These calculated values have been blurred a little, so none is exact.

System: Mg in place of Ge or Si at the interface of Si0.5Ge0.5 on Si(001) (1.69×10¹⁴ per cm²) (remark: the alloy is an ordered stand-in); functional: approximate r²SCAN; solute partitioning energy from silicon into Si0.5Ge0.5: -0.5 eV.
Within the approximate HSE approximation, the partition energy ΔE_part (in Ge relative to in Si) for Al_Ge or Al_Si at the Ge/Si(001) interface (sheet concentration of 1.69×10¹⁴ atoms/cm²) takes the value about -0.84 eV.
This section concerns interstitial Li at the GaAs/Ge(001) interface (sheet concentration of 1.55×10¹⁴ atoms/cm²), whose solute partitioning energy from germanium into GaAs in approximate HSE is about 0.22 eV.
We consider interstitial O at the Si0.5Ge0.5/Si(001) interface (sheet concentration of 1.69×10¹⁴ atoms/cm²) (remark: the alloy is an ordered stand-in), for which the approximate r²SCAN solute partitioning energy from silicon into Si0.5Ge0.5 is about -0.16 eV.
